# Machine-learning estimates for materials that may not exist (not simulated directly)

Within ML-r2SCAN meta-GGA, TiMnCr2 in Fm-3m is found to have an interband ε2 (1.5 eV) of 20.7. HfAg8Zn4 in I4/mmm was studied in ML-r2SCAN meta-GGA, where its interband ε2 (1.5 eV) equals 23.0. Within ML-r2SCAN meta-GGA, HfMnPd2 in P4/mmm is found to have an interband ε2 (1.5 eV) of 20.2. Within ML-r2SCAN meta-GGA, Y2ScZrP4 in P2/m is found to have an interband ε2 (1.5 eV) of 7.4. Within ML-r2SCAN meta-GGA, Ti3Rh2CuZnAl2 in Amm2 is found to have an interband ε2 (1.5 eV) of 38.5. MnFe2CuC in P4/mmm was studied in ML-r2SCAN meta-GGA, where its interband ε2 (1.5 eV) equals 19.3. LaZn10Al2 in Fmmm was studied in ML-r2SCAN meta-GGA, where its interband ε2 (1.5 eV) equals 56.7. Within ML-r2SCAN meta-GGA, SrAgAu in C2/m is found to have an interband ε2 (1.5 eV) of 14.1.